Surrogate-model predictions

{"compound": "P-421c Pd4S(100) on P42/mnm MnF2(110)", "method": "surrogate r2SCAN+rVV10", "remark": "this method failed a lab check: work of separation", "work of interfacial separation [J/m²]": 0.78}
{"compound": "orthorhombic SrCaSn (100) deposited on rhombohedral AlF3 (01-12)", "method": "surrogate r2SCAN+rVV10", "work of interfacial separation [J/m²]": 0.67}
{"compound": "monoclinic TaSe3 (001) deposited on tetragonal MoO2 (100)", "method": "surrogate r2SCAN+rVV10", "work of interfacial separation [J/m²]": 0.32}
{"compound": "cubic Ta (100) deposited on hexagonal Dy (10-10)", "method": "surrogate r2SCAN+rVV10", "work of interfacial separation [J/m²]": 2.9}
{"compound": "C2/c CaAl4O7(100) on C2/c SrGa4O7(100)", "method": "surrogate r2SCAN+rVV10", "work of interfacial separation [J/m²]": 2.32}
{"compound": "hexagonal Ti2InN (10-10) deposited on hexagonal Os (0001)", "method": "surrogate r2SCAN+rVV10", "work of interfacial separation [J/m²]": 2.71}
{"compound": "tetragonal TaRu (110) deposited on orthorhombic InOF (011)", "method": "surrogate r2SCAN+rVV10", "remark": "this method failed a lab check: work of separation", "work of interfacial separation [J/m²]": 2.85}
{"compound": "orthorhombic Ca2GeO4 (010) deposited on orthorhombic CdP2 (110)", "method": "surrogate r2SCAN+rVV10", "work of interfacial separation [J/m²]": 1.08}